Rough figures, taken from calculations and perturbed at random

monoclinic HfO2 (space group P21/c), Al–Ta complex (Al(Hf)–Ta(Hf)); approximate HSE06 (remark: the host may rearrange around Al_Hf–Ta_Hf(+2)); trap level Et − Ev (2+/1+): 0.02 eV
alpha-Al2O3 (space group R-3c), Ga–Ti complex (Ga(Al)–Ti(Al)); approximate HSE06; complex binding energy ((Ga(Al)–Ti(Al))^• from Ga(Al)^× + Ti(Al)^•, positive means attraction): -0.26 eV
wurtzite AlN (space group P63mc), Be on Al's site next to C on N's site; approximate HSE06 (remark: Be_Al–C_N(+6) can rearrange into a lower defect; Be_Al–C_N(+6) may not be converged; C_N(+5) may not be converged); complex binding energy ((Be(Al)–C(N))^•••••• from Be(Al)^× + C(N)^••••• + h⁺, positive means attraction): 4.4 eV
GaN, Li–H complex (Li(Ga)–H(i)); approximate HSE06; trap level Et − Ev (0/1-): 0.56 eV